Q: What does ML-DFT-PBEsol give for the Ru7Sc6Si16 (100) surface (Fm-3m, cubic)?
A: The surface energy is 1.91 J/m2.

Q: What does ML-r2SCAN+rVV10 with HSE06 band edges give for dysprosium dihydride (111) (Fm-3m) deposited on bismuth telluride (0001) (R-3m) (remark: this method failed a lab check; 4f levels left out)?
A: The electron barrier is -0.89 eV.

Task: estimate the ML-r2SCAN+rVV10 result for B-terminated aluminium diboride-type niobium diboride (0001) with a silver (001) overlayer (remark: this method failed a lab check).
Answer: work of separation 2.41 J/m²

Task: estimate the ML-HSE06 + spin-orbit coupling result for the In0.8125Al0.1875As0.8125Sb0.1875/InAs1−xPx (x = 0.6875) interface on GaSb(001) (remark: this method failed a lab check).
Answer: electron barrier from the first layer into the second 0.05 eV

Q: What does ML-DFT-r2SCAN give for AlAu4N4PdTi12 (Cmcm, orthorhombic)?
A: The estimated band gap is 0.00 eV.

Q: What does ML-DFT-r2SCAN give for AlAs4CsSn3 (Pban, orthorhombic)?
A: The mean lattice thermal conductivity with one isotope of each element at 300 K by the Boltzmann equation in r2SCAN is 2.06 W/(m K).

Task: estimate the ML-DFT-PBEsol result for the InN2TiW (112) surface (Cmcm, orthorhombic).
Answer: work function 4.04 eV

Task: estimate the ML-DFT-r2SCAN result for As3GeIn2Mg5P4Rb (I-4, tetragonal).
Answer: electronic permittivity by r2SCAN 7.93

Q: What does ML-r2SCAN with hybrid band edges give for a Ba0.6Ti0.4O1.4 gate dielectric on gallium nitride (remark: a learned potential made the glass; this method failed a lab check)?
A: The electron barrier is 1.81 eV.

Task: estimate the ML-r2SCAN+rVV10 result for the AsFeNi (10-12) surface (P-62m, hexagonal).
Answer: work function 4.55 eV

Task: estimate the ML-DFT-r2SCAN result for V in Pt at 400 K.
Answer: free energy of segregation to grain boundaries -0.02 eV

Task: estimate the ML-DFT-r2SCAN result for the (10-2) surface of RbCo3Te3 (P21/m).
Answer: work function 3.81 eV